Estimates, from a fitted model

# ML-estimated direct band gap [electron volts]; ML-estimated thermal conductivity [W/(m K)]; ML-estimated mean atomic volume [Å³/atom]; ML-estimated bulk modulus [GPa]
DySeO4 5.8 4.36 13.7 110
Al2Au2Nd6O15 3.4 2.14 13.4 150
Ge2Hg4Se10Sn 1.4 0.50 27 33
C2/m Mn2TeSe6 1.0 1.49 24 36
Ge0.96Mg0.04 0.78 9.0 23 68
Ag3NbSe4 2.4 0.99 28 23
CaGe4Mg7 0.9 3.33 22 53
FePrTe3 0.30 0.84 27 52